# A fitted model's guesses for real and hypothetical materials (not simulated directly)

ML-r²SCAN with HSE06's shift run on glassy Se0.63In0.22Al0.15 (remark: a learned potential made the glass; this method failed a lab check) finished: predicted Eg (Tauc) = 1.7 eV
ML-r²SCAN with HSE06's shift run on glassy Zr0.54Mg0.25Ti0.16Nb0.05O1.78 (remark: a learned potential made the glass; this method failed a lab check) finished: predicted Eg (Tauc) = 4.5 eV
ML-r²SCAN with HSE06's shift run on glassy Ta0.61Hf0.39O2.3 (remark: a learned potential made the glass; this method failed a lab check) finished: predicted Eg (Tauc) = 4.8 eV
ML-r²SCAN with HSE06's shift run on glassy Te0.66Ge0.22Sb0.12 (remark: a learned potential made the glass; this method failed a lab check) finished: predicted Eg (Tauc) = 0.5 eV
ML-r²SCAN with HSE06's shift run on glassy boron titanium hafnium oxynitride (Ti/(B+Ti+Hf) = 0.21, Hf/(B+Ti+Hf) = 0.11, N/(N+O) = 0.41) (remark: a learned potential made the glass; this method failed a lab check) finished: predicted Eg (Tauc) = 3.4 eV
ML-r²SCAN with HSE06's shift run on glassy Te0.9Ge0.05Ga0.05 (remark: a learned potential made the glass; this method failed a lab check) finished: predicted Eg (Tauc) = 0.5 eV
ML-r²SCAN with HSE06's shift run on amorphous Pt80Ti11Hf9 oxide (remark: a learned potential made the glass; this method failed a lab check) finished: predicted Eg (Tauc) = 3.7 eV
ML-r²SCAN with HSE06's shift run on glassy Te0.47Sb0.32In0.12Sn0.09 (remark: a learned potential made the glass; this method failed a lab check) finished: predicted Eg (Tauc) = 0.4 eV
ML-r²SCAN with HSE06's shift run on glassy Ga0.69Na0.31O1.19 (remark: a learned potential made the glass; this method failed a lab check) finished: predicted Eg (Tauc) = 3.4 eV
ML-r²SCAN with HSE06's shift run on amorphous As72Te28 oxide (remark: a learned potential made the glass; this method failed a lab check) finished: predicted Eg (Tauc) = 3.9 eV
ML-r²SCAN with HSE06's shift run on amorphous Zn45Se41W14 oxide (remark: a learned potential made the glass; this method failed a lab check) finished: predicted Eg (Tauc) = 4.3 eV
ML-r²SCAN with HSE06's shift run on glassy lutetium boron oxynitride (B/(Lu+B) = 0.19, N/(N+O) = 0.14) (remark: a learned potential made the glass; this method failed a lab check) finished: predicted Eg (Tauc) = 4.2 eV
ML-r²SCAN with HSE06's shift run on glassy Hf0.45Zr0.34La0.21O1.9 (remark: a learned potential made the glass; this method failed a lab check) finished: predicted Eg (Tauc) = 5.3 eV
ML-r²SCAN with HSE06's shift run on glassy Te0.44Se0.23Sn0.21Ge0.12 (remark: a learned potential made the glass; this method failed a lab check) finished: predicted Eg (Tauc) = 0.5 eV
ML-r²SCAN with HSE06's shift run on glassy Sb0.44As0.3Se0.26 (remark: a learned potential made the glass; this method failed a lab check) finished: predicted Eg (Tauc) = 0.5 eV
ML-r²SCAN with HSE06's shift run on glassy Al0.68Ti0.23Si0.09O1.66 (remark: a learned potential made the glass; this method failed a lab check) finished: predicted Eg (Tauc) = 4.4 eV
ML-r²SCAN with HSE06's shift run on glassy Al0.69La0.23Hf0.08O1.54 (remark: a learned potential made the glass; this method failed a lab check) finished: predicted Eg (Tauc) = 6.1 eV
ML-r²SCAN with HSE06's shift run on glassy Si0.61Hf0.36Y0.03O1.98 (remark: a learned potential made the glass; this method failed a lab check) finished: predicted Eg (Tauc) = 6.2 eV
ML-r²SCAN with HSE06's shift run on amorphous Pb–Te–La–O (29.6 at.% Pb, 8.8 at.% Te, 5.7 at.% La and 55.8 at.% O) (remark: a learned potential made the glass; this method failed a lab check) finished: predicted Eg (Tauc) = 2.9 eV
ML-r²SCAN with HSE06's shift run on amorphous Sb18In11Te71 (remark: a learned potential made the glass; this method failed a lab check) finished: predicted Eg (Tauc) = 0.7 eV
ML-r²SCAN with HSE06's shift run on glassy Te0.66Sb0.2Sn0.14 (remark: a learned potential made the glass; this method failed a lab check) finished: predicted Eg (Tauc) = 0.4 eV
ML-r²SCAN with HSE06's shift run on glassy lanthanum oxynitride (N/(N+O) = 0.67) (remark: a learned potential made the glass; this method failed a lab check) finished: predicted Eg (Tauc) = 2.5 eV
ML-r²SCAN with HSE06's shift run on glassy Se0.52Ge0.32As0.16 (remark: a learned potential made the glass; this method failed a lab check) finished: predicted Eg (Tauc) = 1.2 eV
ML-r²SCAN with HSE06's shift run on glassy aluminum silicon zirconium oxynitride (Si/(Al+Si+Zr) = 0.18, Zr/(Al+Si+Zr) = 0.13, N/(N+O) = 0.4) (remark: a learned potential made the glass; this method failed a lab check) finished: predicted Eg (Tauc) = 4.1 eV
ML-r²SCAN with HSE06's shift run on glassy aluminum scandium silicon oxynitride (Sc/(Al+Sc+Si) = 0.37, Si/(Al+Sc+Si) = 0.15, N/(N+O) = 0.5) (remark: a learned potential made the glass; this method failed a lab check) finished: predicted Eg (Tauc) = 4.1 eV
ML-r²SCAN with HSE06's shift run on amorphous Bi60B34P6 oxide (remark: a learned potential made the glass; this method failed a lab check) finished: predicted Eg (Tauc) = 3.7 eV
ML-r²SCAN with HSE06's shift run on amorphous N64Ta36 oxide (remark: a learned potential made the glass; this method failed a lab check) finished: predicted Eg (Tauc) = 4.2 eV
ML-r²SCAN with HSE06's shift run on amorphous Y53Hf27Ta20 oxide (remark: a learned potential made the glass; this method failed a lab check) finished: predicted Eg (Tauc) = 5.1 eV
ML-r²SCAN with HSE06's shift run on glassy Se0.54As0.27Te0.19 (remark: a learned potential made the glass; this method failed a lab check) finished: predicted Eg (Tauc) = 1.2 eV
ML-r²SCAN with HSE06's shift run on glassy aluminum bismuth oxynitride (Bi/(Al+Bi) = 0.1, N/(N+O) = 0.5) (remark: a learned potential made the glass; this method failed a lab check) finished: predicted Eg (Tauc) = 3.6 eV
ML-r²SCAN with HSE06's shift run on glassy Te0.9Ga0.1O1.95 (remark: a learned potential made the glass; this method failed a lab check) finished: predicted Eg (Tauc) = 3.6 eV
ML-r²SCAN with HSE06's shift run on glassy Te0.56Si0.27Ca0.17 (remark: a learned potential made the glass; this method failed a lab check) finished: predicted Eg (Tauc) = 1.6 eV